## Sb2La3Mg2 (Cmmm)
ML-r²SCAN results
estimated electronic band gap: 0.00 eV